# Properties predicted by machine learning for materials that may not exist

KVO2(IO3)2·H2O (space group P2_12_12_1, no. 19) by ML-r²SCAN -> E_form -1.19 eV/atom
Cu2MgIn2S5 (space group I-42d, no. 122) by ML-r²SCAN -> E_form -0.82 eV/atom
K2Th2V3Si6Ir3 (space group P4/nmm, no. 129) by ML-r2SCAN+rVV10 -> E_form -0.69 eV/atom
Co3Rh8Ga5 (space group Pm-3m, no. 221) by ML-r²SCAN -> E_form -0.49 eV/atom
Sc6Zn5Ge (space group Cmmm, no. 65) by ML-r²SCAN -> E_form -0.47 eV/atom
Ca3ZnCdSi2Sb2 (space group Amm2) by ML-r2SCAN+rVV10 -> E_form -0.61 eV/atom
Ga2PtNi (space group P2_1/m, no. 11) by ML-r²SCAN -> E_form -0.51 eV/atom
Ag6Te2Se (space group C2/m, no. 12) by ML-r²SCAN -> E_form -0.07 eV/atom